Compound & Space group & Case & Functional & Remark & Result \\
\hline
KLiPb2Cl6 & P1 & - & ML-r2SCAN+rVV10 & - & electron band mass 0.99 m_0 \\
tetragonal Ge & I4/mmm & Hg in dilute solid solution & ML-DFT-r2SCAN & - & enthalpy of dissolution of the solute from its elemental form 1.06 eV \\
tetragonal Zr₁₆Ta₂₈CsSb₈ (001) surface & P4/mmm & - & ML-DFT-r2SCAN & - & work function φ 1.77 eV \\
amorphous Ge56P39Y5 oxynitride with 39% N & - & - & ML-DFT-HSE06 & a learned potential made the glass & estimated band gap including tail states 3.89 eV \\
AlAsO₄(0001) (P3₁21)/CoSi₂(111) (Fm3̄m) stack & - & - & ML-r2SCAN+rVV10 & this method failed a lab check & work of separation 1.34 J/m² \\
orthorhombic VTi₃C & Cmcm & - & ML-DFT-r2SCAN & - & estimated bandgap 0.00 eV \\
monoclinic MoHoO₄F (001) surface & C2/m & from the bulk band edges & ML-DFT-HSE06 & 4f levels left out & VBM depth below vacuum 10.03 eV \\
a-BC:H (37 at.% B, 52 at.% C and 11 at.% H, 1.727 g/cm3) & - & - & ML-r2SCAN+rVV10 & a learned potential made the glass & formation energy 0.36 eV atom⁻¹ \\
K(110) on a Ta-ended ε-TaN-type TaN(0001) substrate & - & - & ML-r2SCAN+rVV10 & this method failed a lab check & work of separation 1.33 J/m² \\
β-TiBa₂O₄ & - & Al substituting for Ti, in the growth that favours it most & ML-r2SCAN with HSE06 band edges & further charges may be stable & defect formation energy with EF halfway between the VBM and CBM -0.63 eV \\
amorphous Al61Zr34Si5 oxide & - & - & ML-DFT-r2SCAN & a learned potential made the glass & static k value 13.1 \\
rhombohedral Lu₃BO₆ & R3̄ & - & ML-r2SCAN+rVV10 & - & K0 173 GPa \\